According to ML-r2SCAN+rVV10, the (0001) surface of Sn3InS4 (R-3m) has an E_surf of 0.23 J/m².

According to ML-RPBE, the (103) surface plane of Al2SbTe3 (Immm, No. 71) has an E_surf of 0.05 J/m².

At the ML-r2SCAN+rVV10 level, the (100) surface plane of ordered AlSb0.25P0.75 (Amm2, No. 38) shows an E_surf of 0.97 J/m².

According to ML-r2SCAN+rVV10, the (001) surface plane of Ti12MgPb7O32 (Cm, No. 8) has an E_surf of 0.48 J/m².

According to ML-r2SCAN, the (112) surface plane of Zn4Ba3Ge4 (Immm, No. 71) has an E_surf of 0.67 J/m².

According to ML-r2SCAN, the (110) surface plane of IrBaP (P213, No. 198) has an E_surf of 0.88 J/m².

At the ML-r2SCAN level, the (110) surface plane of Nb3O7F (Cmm2, No. 35) shows an E_surf of 0.74 J/m².

According to ML-PBEsol, the (120) surface of Zr9Te2 (Pbam) has an E_surf of 1.53 J/m².

According to ML-r2SCAN, the (011) surface of Pt5Si2 (Ibam) has an E_surf of 1.49 J/m².

At the ML-r2SCAN level, the (102) surface plane of SnNi (P4/mmm, No. 123) shows an E_surf of 0.69 J/m².

According to ML-r2SCAN, the (10-12) surface plane of V3Be12Mn (P6322, No. 182) has an E_surf of 2.66 J/m².

According to ML-r2SCAN, the (0001) surface of FeF7 (P-6m2) has an E_surf of 0.10 J/m².